crystal  space group  case  functional  result
monoclinic W₂SrO₆  C2/m  calculated at 300 K  ML-r²SCAN+U  κ_lat without phonon-isotope scattering 5 W/(m·K)
RbCdCl3  Pnma  (001) surface, from the bulk band edges  ML-HSE06  VBM depth below vacuum 8.1 eV